About these data: all values are estimated by a machine-learned model of the named method and are neither calculated nor measured. Some random noise has been added.

The ML-estimated HSE06 functional places the total neutral-cluster binding energy for a single Te2Zn2V defect in diamond-cubic Ge (Fd-3m, cubic) at about 6.98 eV.
Modelling the Pt (111)/PbF2 (111) junction incorporating Mg at a coverage of 0.44 ML (remark: this method failed a lab check: a work of adhesion's change between two substrates) with ML-estimated r2SCAN+rVV10, one finds that the relaxed film-substrate work of separation is 2.3 J m⁻².
The short answer is that the ML-estimated HSE06 association energy for neutral defects (energy cost of separating the pair) for Hf on C's site next to interstitial Ag in C (Fd-3m) is about 1.79 eV.
The segregation energy (best interface site versus semiconductor bulk, negative values favour pile-up) for one Mg atom in place of a host Si atom placed at the a-Mg0.8Al0.2O1.1-on-Si (100) interface (remark: an idealized interface; a learned potential made the glass), according to ML-estimated r2SCAN, is -1.2 eV.
Result for one S atom in place of a host Si atom in the interfacial region of Mo/Si (111) (remark: an idealized interface), ML-estimated r2SCAN level, bulk-to-interface transfer energy (dopant energy at the best interface site minus that in the semiconductor): -2.1 eV.
With the ML-estimated r2SCAN functional, the relaxed work of adhesion for Cr (110) bonded to TiN (110) with C at a dose of 9.2e14 cm^-2 in between (remark: not checked against measurements) works out to 3.2 J m⁻².
The ML-estimated r2SCAN+rVV10 data give the interfacial work of separation (both surfaces relaxed, impurity retained by the one that binds it more strongly) for Au (001) in contact with RuSi (110) across an interface containing 8.4 B atoms per square nanometre (remark: this method has passed no lab check, and failed one on pairs that react) as 2.57 J m⁻².
For interstitial S held at a dopant-vacancy complex of composition SeV in diamond-cubic Ge, the attachment energy (one extra neutral interstitial joining a neutral cluster, positive if bound) expected from ML-estimated HSE06 is 3.4 eV.
In ML-estimated r2SCAN, the film-substrate work of separation (including relaxation, with the impurity remaining on the surface where it is more stable) associated with B2O3 (01-11) coated with Cu (111), with 5.1e14 atoms/cm² of Si at the boundary (remark: not checked against measurements) is 0.0 J m⁻².
